{"formula": "Ba0.5Pb0.5HfO3/AgNbO3 on Ba0.5Ca0.5HfO3(001)", "xc": "an ML model of a dielectric-dependent hybrid + spin-orbit coupling", "remark": "this method failed a lab check", "electron barrier from the first layer into the second [eV]": -1.75}
{"formula": "KTaₓSb₁₋ₓO₃ (x = 0.5)/KTaₓNb₁₋ₓO₃ (x = 0.5) interface, strained to Ba₀.₅Sr₀.₅TiO₃ (001)", "xc": "an ML model of a dielectric-dependent hybrid + spin-orbit coupling", "remark": "this method failed a lab check", "electron barrier from the first layer into the second [eV]": -1.46}